Machine-learning estimates, not calculations

a film of cubic YB$_{12}$(110) on Cu3Au-type HfIr$_3$(110) was studied in ML-predicted r2SCAN+rVV10, where its work of separation W$_{sep}$ equals 5.3 J/m^2.
Within ML-predicted r2SCAN+rVV10, a film of FeB-type ZrGe(110) on cubic LuMg(100) is found to have a work of separation W$_{sep}$ of 2.6 J/m^2.
Within ML-predicted r2SCAN+rVV10, a film of orthorhombic MgGeN$_2$(010) on monoclinic HfZrO$_4$(10-2) [ferroelectric hafnia (210)] is found to have a work of separation W$_{sep}$ of 1.6 J/m^2.
Within ML-predicted r2SCAN+rVV10, a film of B2 NdCd(100) on cubic SrTiO$_3$(100) (remark: this method failed a lab check: work of separation) is found to have a work of separation W$_{sep}$ of 3.2 J/m^2.